These calculated values have been blurred a little, so none is exact

Within approximate HSE06, an arsenic antisite on the gallium site adjacent to a gallium antisite on the arsenic site in zinc-blende GaAs is found to have a binding energy of the complex for n-type limit, EF = Ec (> 0 is attractive) of 1.54 eV.

Within approximate HSE06, C on O's site next to Ta on Hf's site in monoclinic HfO2 in P21/c is found to have a binding energy of the complex for C_O• + Ta_Hf• -> (C_O-Ta_Hf)•• (> 0 is attractive) of 0.17 eV.

Within approximate HSE06, Ca on Zr's site next to N on O's site in monoclinic ZrO2 in P21/c is found to have a binding energy of the complex for n-type limit, EF = Ec (> 0 is attractive) of -0.67 eV.

Si on Al's site next to a vacancy of Al in α-Al2O3 in R-3c was studied in approximate HSE06 (remark: Si_Al–v_Al(-4) may not be converged; Si_Al–v_Al can rearrange into a lower defect; v_Al can rearrange into a lower defect), where its binding energy of the complex for Si_Al′ + V_Al′′′ -> (Si_Al-V_Al)′′′′ (> 0 is attractive) equals -0.98 eV.

Within approximate HSE06, a magnesium atom occupying an aluminum lattice site adjacent to a zinc atom occupying an aluminum lattice site in wurtzite AlN in P63mc, No. 186 is found to have a binding energy of the complex for Mg_Al′ + Zn_Al′ -> (Mg_Al-Zn_Al)′′ (> 0 is attractive) of -0.94 eV.

Within approximate HSE06, a gallium atom occupying a germanium lattice site adjacent to a nitrogen atom occupying an oxygen lattice site in rutile GeO2 is found to have a binding energy of the complex for Ga_Ge′ + N_O× -> (Ga_Ge-N_O)′ (> 0 is attractive) of -0.23 eV.

F on O's site next to Si on Y's site in cubic Y2O3 in Ia-3 was studied in approximate HSE06, where its binding energy of the complex for F_O• + Si_Y• -> (F_O-Si_Y)•• (> 0 is attractive) equals 0.01 eV.

A fluorine atom occupying a carbon lattice site adjacent to a carbon vacancy in 4H-SiC in P63mc, No. 186 was studied in approximate HSE06, where its binding energy of the complex for n-type limit, EF = Ec (> 0 is attractive) equals 2.37 eV.

Within approximate HSE06, a sulfur atom occupying a nitrogen lattice site adjacent to a fluorine interstitial in alpha-GaN (remark: F_i can rearrange into a lower defect) is found to have a binding energy of the complex for neutral pair from neutral constituents (> 0 is attractive) of 3.13 eV.

Aluminum on a lattice site adjacent to a nickel interstitial in c-Si was studied in approximate HSE06, where its binding energy of the complex for Al_Si′ + Ni_i× + h⁺ -> (Al_Si-Ni_i)× (> 0 is attractive) equals 1.03 eV.

Within approximate HSE06, Cl on Te's site next to interstitial H in ZnTe in F-43m is found to have a binding energy of the complex for Cl_Te• + H_i• -> (Cl_Te-H_i)•• (> 0 is attractive) of -0.26 eV.

A vacancy of O next to interstitial H in ZrSiO4 in I41/amd was studied in approximate HSE06, where its binding energy of the complex for V_O′′ + H_i′ -> (V_O-H_i)′′′ (> 0 is attractive) equals 0.9 eV.

Within approximate HSE06, Li on Zn's site next to Si on Zn's site in wurtzite ZnO in P63mc (remark: Li_Zn probably holds its hole too weakly here) is found to have a binding energy of the complex for EF = Ev + Eg/2 (> 0 is attractive) of 1.08 eV.

A rhenium atom occupying a tungsten lattice site adjacent to a sulfur vacancy in tungstenite (WS2) in P63/mmc, No. 194 was studied in approximate HSE06 (remark: the donor level of Re_W is probably too deep), where its binding energy of the complex for Re_W× + V_S× -> (Re_W-V_S)× (> 0 is attractive) equals 0.94 eV.

Within approximate HSE06, a fluorine atom occupying an oxygen lattice site adjacent to a nitrogen atom occupying an oxygen lattice site in cassiterite (SnO2) is found to have a binding energy of the complex for F_O• + N_O′ -> (F_O-N_O)× (> 0 is attractive) of 0.97 eV.

Within approximate HSE06, a boron atom occupying a silicon lattice site adjacent to a carbon atom occupying a silicon lattice site in β-Si3N4 is found to have a binding energy of the complex for EF = Ev + Eg/2 (> 0 is attractive) of -0.48 eV.

P on C's site next to a vacancy of C in C in Fd-3m was studied in approximate HSE06, where its binding energy of the complex for P_C• + V_C′ -> (P_C-V_C)× (> 0 is attractive) equals 6.26 eV.

Within approximate HSE06, Bi on Ge's site next to C on Ge's site in diamond-cubic Ge in Fd-3m is found to have a binding energy of the complex for Bi_Ge• + C_Ge× + 2 e⁻ -> (Bi_Ge-C_Ge)′ (> 0 is attractive) of 0.55 eV.

An aluminum atom occupying a zirconium lattice site adjacent to a lanthanum atom occupying a hafnium lattice site in ordered Hf0.5Zr0.5O2 in Pc, No. 7 (alloy in an ordered configuration) was studied in approximate HSE06 (remark: the host may rearrange around Al_Zr–La_Hf(+2); the host may rearrange around Al_Zr(+1); the host may rearrange around La_Hf(+1)), where its binding energy of the complex for Al_Zr• + La_Hf• -> (Al_Zr-La_Hf)•• (> 0 is attractive) equals 1.63 eV.

Within approximate HSE06, an aluminum atom occupying a titanium lattice site adjacent to an yttrium atom occupying a titanium lattice site in anatase (TiO2) (remark: the host may rearrange around Y_Ti(+1)) is found to have a binding energy of the complex for Al_Ti′ + Y_Ti• -> (Al_Ti-Y_Ti)× (> 0 is attractive) of 0.85 eV.

Within approximate HSE06, Hf on La's site next to a vacancy of La in hexagonal La2O3 in P-3m1 (remark: the host may rearrange around v_La(0)) is found to have a binding energy of the complex for Hf_La• + V_La× -> (Hf_La-V_La)• (> 0 is attractive) of 0.44 eV.

Within approximate HSE06, Hf on Al's site next to N on O's site in rhombohedral LaAlO3 in R-3c is found to have a binding energy of the complex for Hf_Al• + N_O• -> (Hf_Al-N_O)•• (> 0 is attractive) of -0.14 eV.

Within approximate HSE06, a carbon atom occupying a silicon lattice site adjacent to a nitrogen atom occupying an oxygen lattice site in low quartz (SiO2) is found to have a binding energy of the complex for C_Si× + N_O× -> (C_Si-N_O)× (> 0 is attractive) of 1.2 eV.

A cadmium atom occupying a gallium lattice site adjacent to a zinc atom occupying a gallium lattice site in zinc-blende GaP was studied in approximate HSE06, where its binding energy of the complex for neutral pair from neutral constituents (> 0 is attractive) equals 0.43 eV.

A gallium atom occupying a magnesium lattice site adjacent to a sodium atom occupying a magnesium lattice site in Mg1 O1 in Fm-3m, No. 225 was studied in approximate HSE06, where its binding energy of the complex for neutral pair from neutral constituents (> 0 is attractive) equals 5.69 eV.

A fluorine atom occupying an oxygen lattice site adjacent to an yttrium atom occupying a tin lattice site in romarchite (SnO) was studied in approximate HSE06 (remark: F_O–Y_Sn(0) has rearranged away from the named sites), where its binding energy of the complex for neutral pair from neutral constituents (> 0 is attractive) equals 0.66 eV.

F on S's site next to F on S's site in 2H-MoS2 in P63/mmc was studied in approximate HSE06, where its binding energy of the complex for neutral pair from neutral constituents (> 0 is attractive) equals -0.08 eV.

Within approximate HSE06, a magnesium atom occupying a zinc lattice site adjacent to an indium vacancy in Ga1 In1 O4 Zn1 in P2/m, No. 10 (alloy in an ordered configuration) (remark: the host may rearrange around Mg_Zn–v_In(0); Mg_Zn–v_In can rearrange into a lower defect; the host may rearrange around v_In(0)) is found to have a binding energy of the complex for neutral pair from neutral constituents (> 0 is attractive) of -0.49 eV.

Within approximate HSE06, a vacancy of Ga next to interstitial H in beta-Ga2O3 in C2/m (remark: v_Ga–H_i can rearrange into a lower defect; v_Ga can rearrange into a lower defect) is found to have a binding energy of the complex for neutral pair from neutral constituents (> 0 is attractive) of 4.4 eV.

Within approximate HSE06, a beryllium atom occupying a boron lattice site adjacent to a carbon atom occupying a nitrogen lattice site in zinc-blende BN is found to have a binding energy of the complex for p-type limit, EF = Ev (> 0 is attractive) of 1.49 eV.

Within approximate HSE06, a germanium atom occupying an indium lattice site adjacent to a zirconium atom occupying an indium lattice site in c-In2O3 is found to have a binding energy of the complex for Ge_In• + Zr_In• -> (Ge_In-Zr_In)•• (> 0 is attractive) of -0.75 eV.

Within approximate HSE06, N on Se's site next to a vacancy of Zn in zinc-blende ZnSe in F-43m (remark: N_Se–v_Zn can rearrange into a lower defect) is found to have a binding energy of the complex for EF = Ev + Eg/2 (> 0 is attractive) of -0.63 eV.